compound	symmetry	case	functional	remark	result
amorphous Zn48Ag25W16Ga11 oxide	-	-	ML-r2SCAN+rVV10	a learned potential made the glass	formation energy per atom -1.61 eV atom⁻¹
Lu<sub>21.3</sub>Al<sub>13.3</sub>K<sub>9.8</sub>O<sub>52.8</sub>N<sub>2.8</sub> glass	-	-	ML-r2SCAN with HSE06's shift	a learned potential made the glass; this method failed a lab check	predicted optical band gap E<sub>g</sub> from the Tauc plot 4.36 eV
1L-MoTe<sub>2</sub> supported on Hf(0001)	-	-	ML-r2SCAN+rVV10	-	work of adhesion W<sub>adh</sub> for rigid separation 1.57 J m-2
ZrPo<sub>3</sub>Bi<sub>3</sub>TeI<sub>4</sub>	P3m1, trigonal	-	ML-r2SCAN+rVV10	-	predicted bandgap 0.12 eV
Ti<sub>3</sub>Al<sub>9</sub>Ni<sub>8</sub>	P-3m1, trigonal	-	ML-DFT-r2SCAN	without LO-TO splitting	highest optical phonon frequency at Γ 406 1/cm
(001)-oriented Mn<sub>2</sub>Pd<sub>4</sub>GaGe<sub>3</sub> surface	P4mm, tetragonal	-	ML-RPBE	-	hydrogen adsorption energy calculated with the RPBE functional 0.02 eV
(10-10)-oriented Sb<sub>2</sub>Te surface	P-3m1, trigonal	-	ML-r2SCAN+rVV10	-	WF 4.38 eV
ScGa3 on ZnSe(110)	-	-	ML-DFT-r2SCAN	-	areal energy density of the interface -0.04 J m-2
As<sub>2</sub>Te<sub>3</sub> (arsenic(III) telluride)	C2/m, monoclinic	(001)-oriented surface, from the bulk band edges	ML-DFT-HSE06	-	IP 4.87 eV
InGaAs (In fraction 0.625)/AlGaSb (Al fraction 0.0625) interface, (001) orientation, at the in-plane lattice constant of InAs	-	-	ML-HSE06 with spin–orbit coupling	this method failed a lab check	VBO (In<sub>0.625</sub>Ga<sub>0.375</sub>As − Al<sub>0.0625</sub>Ga<sub>0.9375</sub>Sb) -0.44 eV
NbP(001) (I4<sub>1</sub>md) contact on ZnS(110) (F-43m)	-	-	ML-r2SCAN+rVV10 with HSE06 band edges	this method failed a lab check	Φ<sub>Bn</sub> 1.36 eV
In<sub>2</sub>WO<sub>6</sub>	P2/c, monoclinic	Va<sub>O</sub> defect	ML-r2SCAN with HSE06 band edges	further charges may be stable	(+1/0) level relative to the valence band maximum 3.39 eV
Rb<sub>3</sub>SiTe<sub>3</sub>	C2/m, monoclinic	-	ML-DFT-HSE06	-	predicted bandgap 2.55 eV
Sr<sub>2</sub>Cu<sub>2</sub>Pb	P4/mbm, tetragonal	-	ML-DFT-r2SCAN	-	predicted bandgap 0.00 eV
Y-doped Na<sub>2</sub>O glass (21 cation % Y)	-	-	ML-DFT-r2SCAN	a learned potential made the glass	total dielectric constant (electronic + ionic) 10.7
CaCoRh	Pmma, orthorhombic	-	ML-DFT-r2SCAN	-	enthalpy of formation -0.19 eV atom⁻¹
Cs<sub>4</sub>Au<sub>2</sub>BiSb	Amm2, orthorhombic	-	ML-r2SCAN+rVV10	-	K<sub>0</sub> 16.7 GPa
V<sub>6</sub>Zn<sub>2</sub>Ag	P6/mmm, hexagonal	-	ML-DFT-r2SCAN	-	predicted bandgap 0.00 eV
SrTh(CN<sub>2</sub>)<sub>3</sub>	R3, rhombohedral	-	ML-DFT-r2SCAN	-	enthalpy of formation -0.82 eV atom⁻¹
AgS7SnY3	P63	silver diffusing interstitially, ion charge: 1, path: the easiest	ML-HSE06 on a learned potential's paths	-	diffusion barrier 0.32 eV
ScGe<sub>2</sub>(010) (Cmcm) contact on ZnS(110) (F-43m)	-	-	ML-r2SCAN+rVV10 with HSE06 band edges	this method failed a lab check	Φ<sub>Bn</sub> 1.18 eV
Hf<sub>14</sub>Ti<sub>3</sub>Pd<sub>2</sub>Rh<sub>15</sub>	Pmmm, orthorhombic	-	ML-DFT-r2SCAN	-	plasma frequency 4.04 eV
Ga5Zn4CsSe12	P1, No. 1	-	ML-DFT-HSE06	-	predicted bandgap 2.53 eV
Mg<sub>5</sub>FeMo<sub>2</sub>O<sub>9</sub>	Cc, monoclinic	at a temperature of 300 K	ML-r2SCAN+U	-	lattice thermal conductivity κ<sub>pure</sub> of isotopically pure material 11.0 W/(m·K)